Machine-learning estimates, not calculations

crystal; theory; remark; ideal work of separation (W_sep) [J/m2]
cubic AuZn(110) on top of zinc-blende aluminum antimonide (110); estimated r2SCAN+rVV10; this method failed a lab check: work of separation; 1.25
perovskite lanthanum lutetium oxide (100) on top of cubic cadmium sulfide (100); estimated r2SCAN+rVV10; -; 0.8
P42/mnm IrO2(110) on Cmcm BaCu4S3(010); estimated r2SCAN+rVV10; this method failed a lab check: work of separation; 1.04
tetragonal tungsten disilicide (001) on top of cubic barium selenide (100); estimated r2SCAN+rVV10; this method failed a lab check: work of separation; 0.83